Predictions of a model fitted to DFT:

Within ML-r2SCAN+rVV10 with HSE06 band edges, orthorhombic KAs(001)/hexagonal K₃As(10-10) is found to have a valence offset (film less substrate) of 0.09 eV.
Within ML-r2SCAN+rVV10 with HSE06 band edges, tetragonal Hg₂GeSe₄(001)/orthorhombic Ca₂SnO₄(101) is found to have a valence offset (film less substrate) of 1.43 eV.
Within ML-r2SCAN+rVV10 with HSE06 band edges, hexagonal MoS₂(0001)/tetragonal Cu₂S(102) is found to have a valence offset (film less substrate) of -0.26 eV.
rhombohedral LiTaO₃(11-20)/cubic Rb₂O(111) was studied in ML-r2SCAN+rVV10 with HSE06 band edges, where its valence offset (film less substrate) equals -4.58 eV.